According to ML-RPBE, the (0001) surface of Sc4Co4Pd3Pt (P-3m1) has an oxygen adsorption energy calculated with the RPBE functional of -0.42 eV. According to ML-r²SCAN+rVV10, Na2SnGeCl3F3 (R3) has an electron effective mass of 1.27 m_e. According to an ML model of the study of adsorption in HSE06+D4 (starting from r²SCAN's structures), the (201) surface of Fe2Pd (P4/mmm) has an energy of adsorption of chlorine from D4-corrected HSE06 of -1.84 eV. According to ML-r²SCAN, Ag2 O6 Te1 Zn2 (C2/m) (at 300 K) has an isotope-pure lattice thermal conductivity (LTC) of 5.8 W m⁻¹ K⁻¹. At the ML-r²SCAN level, Al8 Mg1 Ni8 Rh2 Y2 (P3m1) shows a shear elastic modulus of 67 GPa. According to ML-r²SCAN+rVV10, Fr1 Pd2 S3 (Pna2_1) (at 300 K) has an isotope-pure lattice thermal conductivity (LTC) of 1.49 W m⁻¹ K⁻¹. According to ML-HSE06+SOC, In0.6875Al0.3125As0.5625Sb0.4375/Al0.875Ga0.125As0.0625Sb0.9375 on GaSb(001) (remark: this method failed a lab check) has a conduction band offset (Al0.875Ga0.125As0.0625Sb0.9375 relative to In0.6875Al0.3125As0.5625Sb0.4375) of 0.79 eV. According to ML-GW (G0W0@r²SCAN), Fe4As2P4O19 (Cmcm) has an estimated band gap of 2.44 eV. According to ML-r²SCAN+rVV10, amorphous Zn45Pb29Y26 oxide (remark: a learned potential made the glass) has a mass density of 6.57 g/cm^3. At the ML-HSE06 level, a v(F) center in F3 N1 Ra3 (Pbcn) (remark: further charges may be stable) shows a (+/0) charge transition level above the VBM of 1.29 eV. At the ML-r²SCAN+rVV10 level, Ga0.48Si0.33In0.11W0.08O1.78 glass (remark: a learned potential made the glass) shows a mass density of 4.36 g/cm^3. At the ML-r²SCAN+rVV10 level, Pb4Sn11WTe16 (I4/mmm) shows a B_0 of 43.3 GPa. According to ML-r²SCAN, Ba4Mg3Zn9Ag8 (Cmc21) has a Drude plasma energy ħΩ_p of 2.98 eV. According to ML-r²SCAN+rVV10 with HSE06 band edges, RbI (100) on top of LiI (110), fit 4 has a valence band offset (RbI relative to LiI) of -0.29 eV. At the ML-r²SCAN+rVV10 level, a neutral Se vacancy in RuVSe (P21/c) (Se-rich) shows a formation energy E_f of 3.57 eV. According to ML-r²SCAN, (P,V)O_x-inserted amorphous SiO2/HfO2 (inserted cations: 50% P, 50% V) (remark: a learned potential made the glass; this method failed a lab check; the HfO2 is largely crystalline) has a V_t shift of -0.387 V. At the ML-RPBE level, a La8 Mo6 Nb1(010) slab (P-1) shows a carbon adsorption energy calculated with the RPBE functional of 1.57 eV. According to ML-r²SCAN+rVV10, Ra2NBr (R-3m) (remark: without LO-TO splitting) has a top zone-centre optical mode of 308 cm⁻¹. At the ML-r²SCAN level, Cu4In (P-43m) shows a shear elastic modulus of 33.5 GPa. At the ML-HSE06 level, Ir1 O7 Y4 (C2/m) shows an estimated band gap of 0.75 eV. At the ML-r²SCAN+rVV10 level, bilayer TaTe2 (remark: this method failed a lab check) shows a work of adhesion of 0.413 J/m². According to ML-r²SCAN, Ag7 Li1 S10 Te2 (P-1) has a hole eff. mass of 1.32 m_e. According to ML-HSE06, NaMn(MoCN)3·3H2O (P-3) has an estimated band gap of 1.76 eV. According to ML-r²SCAN with HSE06 band edges, the PtSn/AlP (110) metal-semiconductor junction (remark: this method failed a lab check) has a Schottky barrier to the conduction band of 0.92 eV.